Estimates, from a fitted model

Columns: ML-estimated bandgap [eV]; ML-estimated melting point [K]; ML-estimated Debye temperature [kelvins]
Sr<sub>3</sub>Co(BO<sub>3</sub>)<sub>3</sub>, 3.25, 1559, 470
CeLa<sub>0.18</sub>Y<sub>2.82</sub>S<sub>6</sub>, 1.61, 1915, 310
R-3m KYbO2, 4.44, 2077, 370
LiIn<sub>0.95</sub>Sb<sub>0.05</sub>Te<sub>2</sub>, 1.67, 937, 170
CdSnSb<sub>2</sub>, 0.09, 679, 200
CsSn0.89Ge0.11Br3, 1.82, 731, 140
potassium germanium iodide (KGeI<sub>3</sub>), 1.85, 625, 130
Tl<sub>4</sub>BaSe<sub>3</sub>, 1.16, 1028, 130
Cu<sub>1.82</sub>Bi<sub>0.18</sub>O, 2.14, 1275, 200
SNb<sub>3</sub>O<sub>6</sub>, 2.22, 1671, 420
Ca2ZnOsO6, 0.77, 1645, 420
R-3m CsTbSe2, 2.94, 1720, 200
As<sub>2</sub>CS<sub>2</sub>O<sub>2</sub>F<sub>2</sub>, 4.06, 390, 180
Mg<sub>0.17</sub>Zn<sub>0.83</sub>WO<sub>4</sub>, 3.79, 1426, 380
Mg0.12SiHg1.88Se4, 1.64, 989, 170
Ga0.26Bi1.74Se3, 0.64, 973, 170
P<sub>8</sub>Br<sub>2</sub>O<sub>11</sub>, 4.54, 480, 240
InAl<sub>3</sub>B<sub>4</sub>O<sub>12</sub>, 6.18, 1607, 750
lithium tetraselenophosphate (Li<sub>3</sub>PSe<sub>4</sub>), 2.52, 860, 210
DyI<sub>0.27</sub>Cl<sub>0.73</sub>O, 5.13, 1704, 240
R3m CuCSNBr<sub>0.008</sub>I<sub>0.032</sub>, 3.86, 778, 260
Fe<sub>0.9934</sub>Si<sub>0.0018</sub>Mn<sub>0.0028</sub>S<sub>1.002</sub>, 0.87, 1421, 300
Ca<sub>0.94</sub>Ag<sub>0.06</sub>F<sub>2</sub>, 6.19, 1519, 490
ZnBiO<sub>2</sub>I, 2.79, 1108, 200
Ag2ZnSe2, 1.13, 1162, 180
Tm<sub>2.94</sub>Pr<sub>0.06</sub>InS<sub>6</sub>, 2.16, 1611, 270
P2<sub>1</sub>/c NbO<sub>0.89</sub>P<sub>0.3</sub>N<sub>0.7</sub>, 1.47, 1886, 560
P2<sub>1</sub>/m EuEr<sub>3</sub>S<sub>6</sub>, 1.78, 1803, 260
Mn<sub>2</sub>Tl<sub>2</sub>S<sub>7</sub>, 1.60, 913, 210
Pnma Cs3As2Cl9, 3.04, 796, 160
V<sub>0.06</sub>W<sub>0.94</sub>S<sub>2</sub>, 1.90, 1616, 260
SrY<sub>1.5</sub>Dy<sub>0.5</sub>Se<sub>4</sub>, 2.18, 1736, 240